Estimates, from a fitted model

# ML-estimated heat conductivity [W/(m K)]; ML-estimated average volume per atom [Å³ per atom]
Co2GaI9 = 0.77 37.1
InSnTe3 = 0.56 32.9
AgKTe = 1.03 30.5
Fe2Te3Tl = 1.82 27.4
Bi0.03Sb1.97S3 = 1.09 24.4
AlBiCa2Se5 = 0.66 26.0
Bi5NbPr3 = 6.8 28.4
Bi0.25Sb1.75Te3 = 1.16 32.1